Output of a DFT surrogate for real and hypothetical materials (not first-principles results)

* orthorhombic GeSe(001)/hexagonal WS<sub>2</sub>(0001) junction: ML-r²SCAN+rVV10 with HSE06 band edges VBO (GeSe − WS<sub>2</sub>) 0.47 eV
* cubic PbS(100)/orthorhombic AlInN<sub>2</sub>(100) [wurtzite (11-20)] junction: ML-r²SCAN+rVV10 with HSE06 band edges VBO (PbS − AlInN<sub>2</sub>) 1.33 eV
* rhombohedral AgInO<sub>2</sub>(01-12)/β-PbF<sub>2</sub>(111) junction: ML-r²SCAN+rVV10 with HSE06 band edges VBO (AgInO<sub>2</sub> − PbF<sub>2</sub>) 1.67 eV
* chalcopyrite AgGaTe<sub>2</sub>(110)/orthorhombic Bi<sub>2</sub>GeO<sub>5</sub>(100) junction, coincidence cell 2: ML-r²SCAN+rVV10 with HSE06 band edges VBO (AgGaTe<sub>2</sub> − Bi<sub>2</sub>GeO<sub>5</sub>) 2.73 eV
* orthorhombic PdSe<sub>2</sub>(001)/cubic MgS(100) junction: ML-r²SCAN+rVV10 with HSE06 band edges VBO (PdSe<sub>2</sub> − MgS) 0.85 eV
* Fdd2 Ag2O3(010) on C2/m Al2O3(100): ML-r²SCAN+rVV10 with HSE06 band edges VBO (Ag<sub>2</sub>O<sub>3</sub> − Al<sub>2</sub>O<sub>3</sub>) 0.39 eV
* rock-salt LiF(100)/cubic BeSe(100) junction, coincidence cell 2: ML-r²SCAN+rVV10 with HSE06 band edges VBO (LiF − BeSe) -6.03 eV
* tetragonal Sr<sub>2</sub>ZnN<sub>2</sub>(001)/skutterudite IrAs<sub>3</sub>(100) junction: ML-r²SCAN+rVV10 with HSE06 band edges VBO (Sr<sub>2</sub>ZnN<sub>2</sub> − IrAs<sub>3</sub>) -0.79 eV
* tetragonal ZnGeP<sub>2</sub>(100)/cubic ErNiSb(110) junction: ML-r²SCAN+rVV10 with HSE06 band edges (remark: 4f levels left out) VBO (ZnGeP<sub>2</sub> − ErNiSb) -0.44 eV
* Pnma BaCl2(001) on I-42d MgSiAs2(100): ML-r²SCAN+rVV10 with HSE06 band edges VBO (BaCl<sub>2</sub> − MgSiAs<sub>2</sub>) -3.25 eV
* rhombohedral RbLuS<sub>2</sub>(0001)/hexagonal CaIn<sub>2</sub>P<sub>2</sub>(0001) junction: ML-r²SCAN+rVV10 with HSE06 band edges VBO (RbLuS<sub>2</sub> − CaIn<sub>2</sub>P<sub>2</sub>) 0.02 eV
* orthorhombic LaOS(110)/hexagonal GaN(10-10) junction: ML-r²SCAN+rVV10 with HSE06 band edges VBO (LaOS − GaN) 1.64 eV